Surrogate-model predictions for real and hypothetical materials (not simulated directly):

ML-HSE06 + SOC gives the AlAsP (6.25% P)/indium phosphide heterojunction, coherently strained to (001)-oriented Si0.25Ge0.75 a predicted bandgap of the first layer of 1.93 eV. ML-r2SCAN gives ScAgZnTl [F-43m] a second-order elastic constant C44 of 45.4 GPa.